Machine-learning estimates, not calculations

CuAu3(100) [Pm-3m]/MgAu(111) [Pm-3m] / ML-estimated r2SCAN+rVV10 / interface separation energy: 2.68 J m-2
tungsten(110) [Im-3m]/copper zinc germanium selenide (101) [I-42m] / ML-estimated r2SCAN+rVV10 (remark: this method failed a lab check: work of separation) / interface separation energy: 2.72 J m-2
P42/mnm SnO2(100) on Fm-3m Ar(111) / ML-estimated r2SCAN+rVV10 / interface separation energy: 0.16 J m-2
interface between cadmium(0001) and zinc oxide (11−20) / ML-estimated r2SCAN+rVV10 (remark: this method failed a lab check: a work of adhesion's change between two substrates) / work of interfacial separation per unit area: 0.85 J m-2
Gd2BiO2(001) [I4/mmm]/iron monostannide (0001) [P6/mmm] / ML-estimated r2SCAN+rVV10 / interface separation energy: 2.78 J m-2
vanadium aluminum carbide (0001) [P63/mmc]/Mo2GaC(0001) [P63/mmc] / ML-estimated r2SCAN+rVV10 / interface separation energy: 5.86 J m-2
KAgO(101) [I4/mmm]/Ag2BaS2(0001) [P-3m1] / ML-estimated r2SCAN+rVV10 / interface separation energy: 0.67 J m-2
Pm-3m ZrRu(110) on Pnma LaAsTe(001) / ML-estimated r2SCAN+rVV10 (remark: this method failed a lab check: work of separation) / interface separation energy: 1.77 J m-2
Ag2BaSnSe4(010) [I222]/lithium antimonide (111) [Fm-3m] / ML-estimated r2SCAN+rVV10 / interface separation energy: 0.53 J m-2
hafnium dihydride (101) [I4/mmm]/zirconium ditelluride (0001) [P-3m1] / ML-estimated r2SCAN+rVV10 / interface separation energy: 0.66 J m-2
R-3m PdCoO2(0001) on P63/mmc CuS(0001) / ML-estimated r2SCAN+rVV10 / interface separation energy: 2.91 J m-2
NdHg(111) [Pm-3m]/silica(10-10) [P3221] / ML-estimated r2SCAN+rVV10 (remark: this method failed a lab check: work of separation) / interface separation energy: 2.86 J m-2
tantalum(100) [Im-3m]/Zr5Te4(100) [I4/m] / ML-estimated r2SCAN+rVV10 / interface separation energy: 1.84 J m-2
Zr2Ni(110) [I4/mcm]/dimolybdenum carbide (010) [Pbcn] / ML-estimated r2SCAN+rVV10 / interface separation energy: 4.71 J m-2
iron platinum (001) [P4/mmm]/hafnium diboride (11-20) [P6/mmm] / ML-estimated r2SCAN+rVV10 / interface separation energy: 4.59 J m-2
Nb4O5(100) [P42/nmc]/magnesium bromide (0001) [P-3m1] / ML-estimated r2SCAN+rVV10 (remark: this method failed a lab check: work of separation) / interface separation energy: 0.54 J m-2
P4/mmm FePd(101) on R-3m Sr3P2O8(0001) / ML-estimated r2SCAN+rVV10 (remark: this method failed a lab check: work of separation) / interface separation energy: 0.71 J m-2
interface between thallium(0001) and vanadium carbide (001) / ML-estimated r2SCAN+rVV10 (remark: this method has passed no lab check, and failed one on pairs that react) / work of interfacial separation per unit area: 1.04 J m-2
AlInAs2(100) [P-4m2] [zincblende (110)]/yttrium scandate (001) [Pnma] / ML-estimated r2SCAN+rVV10 / interface separation energy: 1.99 J m-2
copper monotelluride (001) [Pmmn]/carbon(100) [Fd-3m] / ML-estimated r2SCAN+rVV10 (remark: this method failed a lab check: work of separation) / interface separation energy: 0.54 J m-2
Pm-3m PrHg(111) on Pm-3m NbIr3(100) / ML-estimated r2SCAN+rVV10 / interface separation energy: 3.74 J m-2
tungsten(111) [Im-3m]/barium disilicate (100) [Pnma] / ML-estimated r2SCAN+rVV10 (remark: this method failed a lab check: work of separation) / interface separation energy: 0.88 J m-2
Ni3Sn4(100) [C2/m]/titanium disilicide (010) [Cmcm] / ML-estimated r2SCAN+rVV10 / interface separation energy: 2.97 J m-2
P63/mmc TiSe(10-10) on Pm-3n Mo3Ge(100) / ML-estimated r2SCAN+rVV10 / interface separation energy: 2.55 J m-2